Please note that all values here are machine-learned estimates of the indicated method's results, not actual calculations or measurements. Some random noise has been added.

The estimated r2SCAN data give the segregation energy (best interface site versus semiconductor bulk, negative values favour pile-up) for Sb on Si(111) with Sn substituting for Si at the interface (remark: an idealized interface) as about -0.6 eV.
The estimated r2SCAN functional places the dopant segregation energy (best interface site relative to the semiconductor interior, negative if the interface is preferred) for interstitial Ta at the interface of Si(111) with an overlayer of ScSi (CrB type) (remark: an idealized interface) at -1.8 eV.
As for the Sc interstitial located at the Si(001)/HfB2 (AlB2 type) boundary (remark: an idealized interface), the interfacial dopant segregation energy with estimated r2SCAN comes out at -0.7 eV.
Entry for one C atom in place of a host Si atom at the interface of Si(001) with an overlayer of ScCu (remark: an idealized interface): estimated r2SCAN interfacial segregation energy (energy at the preferred interface site, taking the semiconductor interior as zero) = about -2.09 eV.
The short answer is that the estimated r2SCAN best-site segregation energy for substitutional B at the junction of K and SiGe(110) (remark: an idealized interface) is -0.5 eV.
For one B atom in an interstitial position at the interface that Si(110) forms with Ni2Ge (remark: an idealized interface), estimated r2SCAN gives the best-site segregation energy (interface minus semiconductor interior) as about -3.4 eV.
Checked the estimated r2SCAN best-site segregation energy for S at an interstitial site in the interfacial region of IrGa/Si(111) (remark: an idealized interface) and got -2.3 eV.
Note that the estimated r2SCAN bulk-to-interface segregation energy for an extra S atom between lattice sites at the junction of TiC and Si(111) (remark: an idealized interface) is -2.88 eV.
This section concerns the VSi2/Ge(001) heterointerface hosting one Fe atom in an interstitial position (remark: an idealized interface), whose energy of segregation (dopant at the optimal interface site minus dopant in the semiconductor) in estimated r2SCAN is about -3.3 eV.
What does estimated r2SCAN give for the interfacial segregation energy (energy at the preferred interface site, taking the semiconductor interior as zero) of the Al-on-Ge substitution in the interfacial region of TiSi2/Ge(001) (remark: an idealized interface)? -1.0 eV.
The entry for the O_i defect at the buried interface of amorphous Ti0.8B0.2O1.63N0.18-covered SiGe(001) (remark: an idealized interface; a learned potential made the glass) records the estimated r2SCAN dopant segregation energy as about -1.62 eV.
The estimated r2SCAN number for the interface segregation energy (referenced to the dopant inside the semiconductor, negative if the best interface site attracts it) of the Nb3Rh/Si(001) interface with N on a host lattice site (remark: an idealized interface) is -2.6 eV.
The estimated r2SCAN number for the dopant segregation energy (positive if the dopant prefers the semiconductor interior to every interface site) of the Ca5Ge3 (relaxed from COD 1525750)/Si(110) interface with a single O interstitial (remark: an idealized interface) is about -2.04 eV.
Note that the estimated r2SCAN bulk-to-interface transfer energy (dopant energy at the best interface site minus that in the semiconductor) for RhBi on Si(001) with an interstitial F atom at the interface (remark: an idealized interface) is -1.3 eV.
For Pt at an interstitial site at the interface of PdGe (MnP type) on Si(111) (remark: an idealized interface), the segregation energy (final minus initial energy as the dopant leaves the semiconductor interior for the best interface site) at the estimated r2SCAN level of theory is -1.5 eV.
In this work, the segregation energy (best interface site versus semiconductor bulk, negative values favour pile-up) for an interstitial Ni atom at the interface that Si(110) forms with Sr (remark: an idealized interface) at the estimated r2SCAN level is -1.6 eV.
